Machine-learning estimates, not calculations

fcc Ag(111)/orthorhombic SrSn(010) / ML-r2SCAN+rVV10 / separation work 1.1 J/m2
δ-NbN(100)/CrB-type NiB(110) / ML-r2SCAN+rVV10 / separation work 2.2 J/m2
orthorhombic NiGe(101)/hexagonal Hf5Si3(0001) / ML-r2SCAN+rVV10 / separation work 4 J/m2
fcc Pt(110)/hexagonal Sr(10-11) / ML-r2SCAN+rVV10 / separation work 3.6 J/m2
rhombohedral CuAlO2(01-12)/orthorhombic SrZnO2(001) / ML-r2SCAN+rVV10 / separation work 2 J/m2
fcc Pd(111)/orthorhombic BaSiO3(001) / ML-r2SCAN+rVV10 (remark: this method failed a lab check: work of separation) / separation work 0.9 J/m2
B2 HoRh(100)/CaCu5-type YCo5(0001) / ML-r2SCAN+rVV10 / separation work 4.3 J/m2
cubic RuAl(100)/rhombohedral Ti2O3(11-20) / ML-r2SCAN+rVV10 / separation work 3.6 J/m2
orthorhombic Ti9Se2(010)/C40 NbGe2(10-10) / ML-r2SCAN+rVV10 / separation work 2.6 J/m2
monoclinic TaSb2(001)/zinc-blende AlSb(110) / ML-r2SCAN+rVV10 (remark: this method failed a lab check: work of separation) / separation work 1.6 J/m2
P63/mmc Mg(0001) on R-3c LaAlO3(01-12) / ML-r2SCAN+rVV10 (remark: this method failed a lab check: work of separation) / separation work 1.2 J/m2
tetragonal Nb5Si3(100)/body-centered tetragonal In(110) / ML-r2SCAN+rVV10 / separation work 2.6 J/m2
cubic PtSn2(111)/monoclinic Zn3Mo2O9(001) / ML-r2SCAN+rVV10 (remark: this method failed a lab check: work of separation) / separation work 0.5 J/m2
fcc Al(111)/monoclinic SrBi2O4(100) / ML-r2SCAN+rVV10 (remark: this method failed a lab check: work of separation) / separation work 0.5 J/m2
tetragonal Cu2CdGeSe4(001)/orthorhombic FeP2(101) / ML-r2SCAN+rVV10 / separation work 1 J/m2
Im-3m Ir3Ge7(110) on I-42m Cu2CdSiTe4(110) / ML-r2SCAN+rVV10 (remark: this method failed a lab check: work of separation) / separation work 1.3 J/m2